Estimated by a model fitted to DFT

ML-r2SCAN predicts that In on the C site paired with a C vacancy in charge state -2 in 3C-SiC has an energy barrier for diffusion (excluding formation) of 5.75 eV.
estimated HSE06 gives a vacancy of Si next to interstitial H in alpha-quartz SiO2 an energy gain upon v_Si(-2) + H_i(+1) → v_Si–H_i(-1) of 4.68 eV.
ML-predicted HSE06 predicts that a complex of a niobium atom occupying a hafnium lattice site and interstitial vanadium in baddeleyite-type hafnium(IV) oxide (remark: shallow levels aren't counted) has a (4+/3+) transition level above the valence band of 2.31 eV.
ML-estimated HSE06 predicts that the Ge-on-Zn substitution and a vacancy on the Zn sublattice side by side in InGaZnO4 in P2/m (an ordered alloy) (remark: shallow levels aren't counted) has a position of the +2/+1 level above the VBM of 0.54 eV.
ML-estimated HSE06 gives the C_O-Ge_Ga complex in β-Ga2O3 a neutral-state association energy of 1.39 eV.
ML-HSE06 predicts that the nearest-neighbour configuration of S at a site normally held by N and Mn on the B sublattice in c-BN (remark: shallow levels aren't counted) has a transition level above valence band (+1/0) of 2.21 eV.
surrogate r2SCAN predicts that migration of interstitial nickel in TiO2 in P42/mnm (rutile, charge +3) has a migration barrier of 1.24 eV.
ML-HSE06 gives a Co interstitial beside substitutional Ba on the Zr sublattice in baddeleyite (ZrO2) a binding energy for E_F pinned at mid-gap of 1.17 eV.
ML-estimated HSE06 predicts that the Ga_Al-Lu_Al complex in alpha-Al2O3 in R-3c has a binding energy of the pair in charge state -2 of 0.53 eV.
ML-estimated HSE06 gives substitutional Sb on the La site with one Cl atom in an interstitial position as its nearest neighbour in hexagonal La2O3 in P-3m1 a binding energy for Sb_La(+2) + Cl_i(+1) → Sb_La–Cl_i(+3) of 0.18 eV.
ML-estimated r2SCAN predicts that P_Ta–V_Ta pair in Ta (bcc) has a migration barrier of 1.06 eV.
ML-predicted HSE06 gives Re substituting for Hf beside Na replacing a Zr atom in HfZrO4 in Pc (an ordered alloy) a binding energy with pair and constituents neutral of 6.51 eV.
ML-estimated r2SCAN predicts that the interstitial Ag atom, q = +2 in MoS2 (bulk 2H) has a long-range migration barrier of 0.75 eV.
ML-HSE06 predicts that interstitial Mn next to interstitial Na in zinc-blende ZnTe has a binding energy of the +2 complex of -0.11 eV.
ML-estimated HSE06 gives the nearest-neighbour pair of the As_In substitutional defect and interstitial Na in zinc-blende InP a binding energy (positive if they attract) (Fermi level at the conduction band's bottom) of 0.37 eV.
surrogate HSE06 predicts that P at a site normally held by Y immediately neighbouring a single Mn interstitial in bixbyite Y2O3 has a binding energy (positive if they attract) (P_Y(+2) + Mn_i(+4) → P_Y–Mn_i(+6)) of -0.87 eV.
ML-estimated HSE06 predicts that a Li atom at an interstitial site beside C in place of one Si atom in zircon, ZrSiO4 has a binding energy of the complex formed via C_Si(-2) + Li_i(+1) → C_Si–Li_i(-1) of 2.19 eV.
surrogate HSE06 gives sulfur at a nitrogen site beside substitutional phosphorus on the aluminum sublattice in wurtzite AlN in P63mc a binding energy of the complex formed via P_Al(+2) + S_N(+1) → P_Al–S_N(+3) of -1.17 eV.
estimated HSE06 gives an extra, interstitial Li atom beside Ge replacing a Ga atom in wurtzite GaN in P63mc a binding energy (positive if they attract) (Ge_Ga(+1) + Li_i(+1) + 2 e⁻ → Ge_Ga–Li_i(0)) of -0.47 eV.
ML-HSE06 predicts that the first-neighbour pair formed by the S-on-P substitution and substitutional C on the Ga site in 3C-GaP (remark: shallow levels aren't counted) has a transition level above valence band (+1/0) of 0.83 eV.
estimated HSE06 predicts that interstitial F next to interstitial Fe in C in Fd-3m (remark: shallow levels aren't counted) has a +1/0 level below the conduction band minimum of 3.53 eV.
ML-HSE06 gives the Ta_Ga substitutional defect with an extra Cu atom between lattice sites as its nearest neighbour in zinc-blende GaAs (remark: shallow levels aren't counted) a transition level above valence band (+3/+2) of 0.28 eV.
surrogate r2SCAN predicts that the interstitial Ta atom in charge state +3 in GaSb (zinc-blende) has a migration barrier of 1.45 eV.
ML-predicted HSE06 predicts that a complex of substitutional Be on the In site and Li on the In sublattice at nearest-neighbour separation in bixbyite In2O3 (remark: shallow levels aren't counted) has a thermodynamic +2/+1 level above the valence band of 0.18 eV.